Output of a DFT surrogate for possibly hypothetical materials

the MoSe2 (0001) (P63/mmc)/Na2HgO2 (001) (I4/mmm) heterojunction, coincidence cell 2 was studied in ML-r2SCAN+rVV10 with HSE06 band edges, where its valence band lineup (MoSe2 measured from Na2HgO2) equals -0.30 eV.

Bi8TiF6 (P4212) was studied in ML-hybrid DFT (HSE06), where its predicted bandgap energy equals 1.04 eV.

Within ML-DFT (r2SCAN), a-Mg34As36Se30 (at.%) (remark: a learned potential made the glass) is found to have a static relative permittivity εr of 12.5.

the junction between Si0.375Ge0.5625Sn0.0625 and In0.375Al0.1875Ga0.4375As grown on Ge(001) was studied in ML-HSE06 with spin–orbit coupling (remark: this method failed a lab check), where its valence band lineup (Si0.375Ge0.5625Sn0.0625 measured from In0.375Al0.1875Ga0.4375As) equals 0.33 eV.

A neutral missing oxygen atom in Al3Nd2O9Pb (P-3m1) (O-rich conditions) was studied in ML-DFT (r2SCAN), where its energy of formation equals 1.84 eV.

Within ML-r2SCAN with HSE06 band edges, the V2C/H-terminated diamond (111) interface (remark: this method failed a lab check) is found to have an n-type barrier height of 4.63 eV.

Ta in dilute solid solution in P (Cmce) was studied in ML-r2SCAN+rVV10, where its heat of solution with respect to the pure elemental solute equals 0.56 eV.

Within an ML model of a learned potential, amorphous As96Sr4 oxynitride with 12% N is found to have a specific mass of 3.83 g/cm³.

Within ML-hybrid DFT (HSE06), V on In's site in InP (P63mc) (remark: further charges may be stable) is found to have a (0/-) thermodynamic transition level above the valence band edge of 1.42 eV.

a-Si53N47 (2.440 g/cm3) was studied in ML-r2SCAN+rVV10 (remark: a learned potential made the glass), where its per-atom formation energy equals -0.73 eV atom⁻¹.

Fe5PtCu4 (P4/mmm) was studied in ML-DFT (r2SCAN), where its G equals 62 GPa.

Within ML-r2SCAN+rVV10, Fm-3m SnTe(100) on P63mc ZnO(11-20) (remark: this method failed a lab check) is found to have a work of separation W_sep of 0.77 J/m².

PbHf0.75Sn0.25O3/La0.5Y0.5ScO3 on BaHf0.75Ti0.25O3(001) was studied in an ML model of a dielectric-dependent hybrid with spin–orbit coupling (remark: this method failed a lab check), where its valence band lineup (PbHf0.75Sn0.25O3 measured from La0.5Y0.5ScO3) equals 0.61 eV.

Ni2Si (001) (Pnma)/Sm2O2S (0001) (P-3m1) was studied in ML-r2SCAN+rVV10 with HSE06 band edges (remark: this method failed a lab check; 4f levels left out), where its n-type barrier height equals 1.37 eV.

Within ML-r2SCAN+rVV10 with HSE06 band edges, P4/mmm FePt(100) on Fm-3m SnF3(111), fit 2 (remark: this method failed a lab check) is found to have an n-type barrier height of 1.28 eV.

the Sn (100)/monolayer GeSe junction was studied in ML-r2SCAN+rVV10 with HSE06 band edges (remark: this method failed a lab check), where its n-type barrier height equals 0.90 eV.

KAg2IrCl2F4 (P21/c) was studied in ML-r2SCAN+rVV10, where its bulk elastic modulus equals 40.9 GPa.

Within ML-DFT (r2SCAN), MoO6Sc2 (P2/c) is found to have a G of 77 GPa.

a-(Ta2O5)0.387(HfO2)0.387(P2O5)0.185(Bi2O3)0.04 was studied in ML-r2SCAN+rVV10 (remark: a learned potential made the glass), where its per-atom formation energy equals -2.98 eV atom⁻¹.

Within ML-r2SCAN+rVV10 with HSE06 band edges, a scandium-on-bismuth antisite defect in BiScSe3 (P21/m) (growth conditions most conducive to defect formation) (remark: further charges may be stable) is found to have a ΔHf (EF = E_VBM + Eg/2) of 0.13 eV.

Within ML-DFT (r2SCAN), BeHfS8SmY2 (Cm) is found to have a valence-band hole effective mass of 1.53 m₀.

Within ML-r2SCAN+U, BaYFe4S7 (C2) is found to have a valence-band hole effective mass of 6.4 m₀.

Sc6Co16Si7 (Fm-3m) was studied in ML-DFT (r2SCAN), where its predicted bandgap energy equals 0.00 eV.

LiSeF5 (Cc) was studied in ML-DFT (r2SCAN), where its valence-band hole effective mass equals 10.2 m₀.

Within ML-r2SCAN+U, Cu6FGe5InO17 (P1) is found to have a G of 32.1 GPa.

amorphous AlPO4 on monolayer MoTe2 was studied in ML-r2SCAN with hybrid band edges (remark: a learned potential made the glass; this method failed a lab check), where its CBO (AlPO4 relative to MoTe2) equals 2.12 eV.

Within ML-DFT (r2SCAN), the (011) surface of LaCr4Fe4Pt (P-1) is found to have a work function φ of 3.42 eV.

Ir10O25Pt2Sn3 (C2/m) was studied in ML-DFT (r2SCAN), where its predicted bandgap energy equals 0.00 eV.

The (11-22) surface of LaGe2 (P6/mmm) was studied in ML-DFT (r2SCAN), where its work function φ equals 3.68 eV.

Be/B site exchange in B2BeC (C2) (charge: 0) was studied in ML-DFT (r2SCAN), where its E_f (close antisite pair) equals 0.81 eV.

Within an ML model of a learned potential, a-Sc0.54Ta0.28Ge0.18O1.03N0.56 is found to have a specific mass of 5.40 g/cm³.

Bi2Na8O12RhTl (P2) was studied in ML-G0W0 with spin-orbit coupling, where its predicted bandgap energy equals 1.70 eV.